Estimates, from a fitted model

# ML-estimated heat of formation [eV per atom]; ML-estimated atomic volume [Å³]
Th$_2$P$_2$S: -1.9 24
PbUO4: -2.7 15.4
USbO: -2.1 19.8
ThTe$_2$: -1.4 31
U1.1Ti1.9O6: -3.5 12.4
Co$_3$PaK$_4$F$_{15}$: -3.1 14.9
Th$_3$Cr: -0.05 27
MnUEu$_2$O$_7$: -3.2 13.4
NiTh$_2$Cl$_{10}$: -2.1 26
Np$_2$O$_3$ (P$\bar{3}$m1, No. 164): -3.4 14.8
Zn$_{13}$Pu: -0.19 15.8
PuSrO$_3$: -3.4 15.5
ThS5: -1.2 24
Cd$_6$ThSi$_3$C: -0.10 20
U$_5$Si$_3$: -0.38 21
FeNp$_2$Te$_6$: -0.78 28